Within ML-DFT (r2SCAN), tetragonal GdAsO₄ (I4₁/a) is found to have a phonon band centre of 392 1/cm.

PtSn(101̄0) covered by BaSrTi₂O₆(110) [perovskite (100)] was studied in ML-r2SCAN+rVV10, where its shortest interfacial contact distance equals 2.14 Å.

CaNiF4 (I41md) was studied in ML-r2SCAN+U and HSE06, where its maximum thickness-mode electromechanical coupling coefficient k_t² equals 0.19 %.

Within ML-DFT (r2SCAN), tetragonal TiCo₆Si₄B₂W₂ (I4̄m2) is found to have an interband ε2 at 1.5 eV of 28.3.

Within ML-DFT (r2SCAN), ZrNb4Mo (C2/m) is found to have a min. plasma freq. of 5.01 eV.

monoclinic VAl₂Br₈ (C2/c) was studied in ML-r2SCAN+U+rVV10, where its universal anisotropy index (5G_V/GR + KV/KR − 6) equals 1.58.

Within ML-r2SCAN+U, rhombohedral NiKAsO₄ (R3̄) (absolute temperature 300 K) is found to have a phonon frequency below which 50% of the heat is carried of 57.1 1/cm.

tetragonal BiAu₂La₅ (I4/mcm) was studied in ML-DFT (r2SCAN), where its atomisation energy per atom equals 4.38 eV atom⁻¹.

Ga-site Si in cubic GaAs (F4̄3m) (growth conditions most conducive to defect formation) was studied in ML-r2SCAN with HSE06 band edges (remark: further charges may be stable), where its defect formation energy ΔHD,q (q = +1, EF = EV) equals -0.32 eV.

Pd2Au5Al (Pbam) was studied in ML-DFT (r2SCAN), where its DOS at EF equals 0.254 per eV per atom.

tetragonal Ca₇Y₂Fe₇Ni₇B₇Rh₁₄ (P4/mmm) was studied in ML-DFT (r2SCAN), where its compressional wave velocity equals 5.61 km s⁻¹.

orthorhombic Ni₂GeIr (Pmn2₁) was studied in ML-DFT (r2SCAN) (remark: probably metallic, and in good metals electrons carry most of the heat), where its lower limit of lattice thermal conductivity equals 1.06 W/(m·K).